Output of a DFT surrogate for possibly hypothetical materials (not calculations)

Compound  Space group  Method  Remark  Result
Cr(110) on SiC(11−20) (4H structure)  -  ML-r²SCAN+rVV10  this method failed a lab check  work of adhesion (at most twice the metal's surface energy) 3.6 J/m²
ZrCr3Se8N8  Pmc2_1, #26  ML-DFT (r2SCAN)  -  electron polaron binding 38 meV